Estimates for ideal, clean interfaces

At the ML-r2SCAN+rVV10 level, Pnma GeSe(100) on P-31m Li2ZrF6(10-10) shows an ideal work of separation of 0.26 J/m^2.

According to ML-r2SCAN+rVV10, orthorhombic TiB(001) on top of cubic Co(100) has an ideal work of separation of 4.42 J/m^2.

At the ML-r2SCAN+rVV10 level, cubic ScPt3(100) on top of orthorhombic CdP2(100) (remark: this method failed a lab check: work of separation) shows an ideal work of separation of 2.09 J/m^2.

According to ML-r2SCAN+rVV10, Fm-3m Cu(110) on Pnma SrCO3(101) (remark: this method failed a lab check: work of separation) has an ideal work of separation of 0.8 J/m^2.